# A fitted model's guesses for known or invented materials

Crystal & Space group & Method & Incompressibility [GPa] \\
\hline
PdBr2 & C2/c & ML-r2SCAN & 11 \\
Hf$_{6}$Bi$_{5}$Se$_{7}$ & Pmm2 & ML-r²SCAN+rVV10 & 73 \\
HfIn$_{4}$Ge$_{3}$O$_{4}$ & Cc & ML-PBEsol & 55 \\
SIrCuGa & F-43m & ML-r2SCAN & 140 \\
Li$_{17}$MnN$_{6}$ & Pmm2 & ML-r2SCAN & 49 \\
Ba$_{3}$Ru(CN)$_{3}$ & P6$_{3}$/m & ML-r2SCAN & 51 \\
Na$_{2}$TlPa$_{2}$Mo$_{2}$O$_{12}$ & P4$_{2}$/nnm & ML-PBEsol & 149 \\
C$_{6}$H$_{3}$Se$_{4}$Lu$_{2}$Cl & P2$_{1}$/c & ML-r²SCAN+rVV10 & 21 \\
Al$_{2}$SeS$_{6}$ & P4$_{2}$/mnm & ML-r2SCAN & 74 \\
HoYRu2B4 & Pmn21 & ML-r2SCAN & 185 \\
La4CuIn3 & P4/mmm & ML-r2SCAN & 50 \\
Zn3Ir7 & C2/m & ML-r2SCAN & 275 \\